the In0.75Ga0.25As–In0.25Al0.375Ga0.375As0.375P0.625 heterointerface on a (001) GaAs substrate was studied in ML-HSE06+SOC (remark: this method failed a lab check), where its hole barrier from the first layer into the second layer equals 0.7 eV.
the InAs0.5625P0.4375–In0.625Al0.375As heterointerface on a (001) InP substrate was studied in ML-HSE06+SOC (remark: this method failed a lab check), where its hole barrier from the first layer into the second layer equals 0.1 eV.
the In0.875Ga0.125As–In0.5625Ga0.4375As0.625P0.375 heterointerface on a (110) InP substrate was studied in ML-HSE06+SOC (remark: this method failed a lab check), where its hole barrier from the first layer into the second layer equals 0.3 eV.
Within ML-HSE06+SOC, the GaN–Mg0.125Zn0.875O heterointerface on a (0001) ZnO substrate (remark: this method failed a lab check) is found to have a hole barrier from the first layer into the second layer of 0.1 eV.